Learned estimates of DFT results for real and hypothetical materials (not simulated directly)

compound & functional & remark & energy of formation ΔE$_{f}$ [eV per atom] \\
\hline
a-Nb$_{0.74}$Bi$_{0.26}$O$_{0.9}$N$_{0.9}$ & ML-r2SCAN+rVV10 & a learned potential made the glass & -1.8 \\